Estimates for ideal, clean interfaces

Within surrogate r²SCAN+rVV10, Ce(111) on Ti-terminated 211 MAX-structured Ti2AlC(0001) (remark: this method has passed no lab check, and failed one on pairs that react) is found to have a work of separation of 3.04 J/m2.
Within surrogate r²SCAN+rVV10, P63/mmc AuSn(10-11) on I41md TaAs(001) is found to have a work of separation of 2.94 J/m2.
TiAl(101) on orthorhombic perovskite-structured YAlO3(001) was studied in surrogate r²SCAN+rVV10 (remark: this method failed a lab check: a work of adhesion's change between two substrates), where its work of separation equals 1.7 J/m2.
a film of D022 NbGa3(112) on cubic LiCl(100) was studied in surrogate r²SCAN+rVV10 (remark: this method failed a lab check: work of separation), where its work of separation equals 0.62 J/m2.
Within surrogate r²SCAN+rVV10, a film of pyrochlore La2Sn2O7(100) on orthorhombic Bi2SiO5(100) is found to have a work of separation of 1.91 J/m2.
Within surrogate r²SCAN+rVV10, a film of tetragonal MoO2(101) on γ′-Cu3Al(001) is found to have a work of separation of 2.06 J/m2.
a film of face-centered cubic Ag(110) on cubic HfRu(100) was studied in surrogate r²SCAN+rVV10, where its work of separation equals 3.06 J/m2.
Within surrogate r²SCAN+rVV10, Fm-3m MnO(100) on Fm-3m LiBr(100) is found to have a work of separation of 0.45 J/m2.
Within surrogate r²SCAN+rVV10, a film of AlB2-type ThNi2(10-11) on rhombohedral RbLuO2(10-14) (remark: this method failed a lab check: work of separation) is found to have a work of separation of 0.98 J/m2.
Within surrogate r²SCAN+rVV10, a film of bcc Mo(110) on cubic MgRh2O4(110) (remark: this method failed a lab check: work of separation) is found to have a work of separation of 3.85 J/m2.
a film of trigonal ZrTe2(0001) on tetragonal FeNi(001) was studied in surrogate r²SCAN+rVV10, where its work of separation equals 1.08 J/m2.
Within surrogate r²SCAN+rVV10, a film of orthorhombic PtSi(100) on orthorhombic SrNbO3(010) is found to have a work of separation of 2.24 J/m2.
a film of cubic V3Ge(100) on tetragonal Ba2Nb5O9(001) was studied in surrogate r²SCAN+rVV10, where its work of separation equals 2.09 J/m2.
Immm Sr2PdO3(001) on P-1 HfZrO4(110) [baddeleyite (110)] was studied in surrogate r²SCAN+rVV10, where its work of separation equals 1.24 J/m2.
Within surrogate r²SCAN+rVV10, Fm-3m Na2O(111) on C2/c BiVO4(110) is found to have a work of separation of 1.03 J/m2.
Cmcm ScSi(001) on I41/a SrZnF4(001) was studied in surrogate r²SCAN+rVV10 (remark: this method failed a lab check: work of separation), where its work of separation equals 1.42 J/m2.
Within surrogate r²SCAN+rVV10, a film of L10 NbIr(101) on trigonal SiO2(01-11) (remark: this method failed a lab check: work of separation) is found to have a work of separation of 2.23 J/m2.
a film of MAX-phase Zr2InN(0001) on ε-GaSe(0001) was studied in surrogate r²SCAN+rVV10 (remark: this method failed a lab check: work of separation), where its work of separation equals 1.59 J/m2.
Within surrogate r²SCAN+rVV10, a film of tetragonal W5Si3(100) on tetragonal InBi(001) is found to have a work of separation of 1.61 J/m2.
a film of AlB2-type YbSi2(11-20) on orthorhombic Zr2Se(010) was studied in surrogate r²SCAN+rVV10, where its work of separation equals 2.25 J/m2.
Within surrogate r²SCAN+rVV10, a film of tetragonal SrS2(112) on tetragonal Cu2HgSiTe4(110) is found to have a work of separation of 0.83 J/m2.
Within surrogate r²SCAN+rVV10, Cd(0001) on Ta-ended TaB2(0001) (aluminium diboride structure) (remark: this method has passed no lab check, and failed one on pairs that react) is found to have a work of separation of 3.08 J/m2.
P-3m1 Sb2Te(0001) on Cmcm BaPd(111) was studied in surrogate r²SCAN+rVV10, where its work of separation equals 1.12 J/m2.
P4/mbm Hf3Si2(100) on P63mc CdS(11-20) was studied in surrogate r²SCAN+rVV10 (remark: this method failed a lab check: work of separation), where its work of separation equals 2.52 J/m2.